| Crystal | Space group | System | Functional | Remark | Result |
|---|---|---|---|---|---|
| amorphous Si–Sb–S (39 at.% Si, 3 at.% Sb and 58 at.% S) | - | - | ML-r²SCAN+rVV10 | a learned potential made the glass | gravimetric density 2.06 g/cm3 |
| bismuth sulfide (100) on a barium zinc fluoride (110) substrate | - | - | ML-r²SCAN+rVV10 with HSE06 band edges | - | valence band offset (Bi₂S₃ relative to BaZnF₄) 2.39 eV |
| C₂₂H₃₀O₆S₂ | P1̄ | - | ML-HSE06 hybrid DFT | - | predicted band gap 4.26 eV |
| magnesium sulfide–Ge₀.₉₃₇₅Sn₀.₀₆₂₅ heterointerface grown on Al₀.₁₂₅Ga₀.₈₇₅As(001) | - | - | ML-HSE06 with spin–orbit coupling | this method failed a lab check | valence band offset (MgS relative to Ge₀.₉₃₇₅Sn₀.₀₆₂₅) -2.49 eV |
| CsHf₃Nb | Cmcm | - | ML-r2SCAN meta-GGA | - | bulk modulus B_0 31.0 GPa |
| neodymium niobate (221̄)/yttrium niobate (221̄) interface | - | - | ML-r²SCAN+rVV10 | this method failed a lab check | work of separation 2.39 J/m² |
| InZnAlS₆ | Cm | - | ML-DD-RSH-CAM with spin-orbit coupling | - | predicted band gap 3.01 eV |
| Zr5Ge3 | I4/mcm | - | ML-r2SCAN meta-GGA | without LO-TO splitting | top zone-centre optical mode 274 cm-1 |
| NaIn4Co2Rh9 | C2/m | - | ML-r2SCAN meta-GGA | - | formation energy per atom -0.17 eV atom⁻¹ |
| Li₄FeNbSi₂O₁₁ | Pm | - | ML-r2SCAN meta-GGA | - | static k value 14.5 |
| titanium containing dissolved palladium at 550 kelvin | - | - | ML-r2SCAN meta-GGA | - | segregation free energy at grain boundaries (ΔF_seg) -0.33 eV |
| Ga₉Rh₃Y₂ | Cmcm | - | ML-r2SCAN meta-GGA | - | bulk modulus B_0 127 GPa |
| TaTi on a-HfO₂, interfacial oxygen 2 nm⁻² | - | - | ML-r2SCAN meta-GGA | a learned potential made the glass; this method failed a lab check | EWF 3.70 eV |
| SnSr₂ | Pnma | V_Sn defect | ML-r²SCAN with HSE06 band edges | further charges may be stable | trap level E_t − E_v (+1/0) 0.54 eV |
| Ag₂Sr₂TeSeF₂ | P4mm | - | ML-r2SCAN meta-GGA | - | hole mass 0.75 mₑ |
| silicon (100)–LaZn interface, with interfacial La | - | - | ML-r²SCAN with HSE06 band edges | this method failed a lab check | n-type Schottky barrier height 0.17 eV |